- Ga2InAsSe3 [No. 25]: ML-r2SCAN+rVV10 B0 41.2 GPa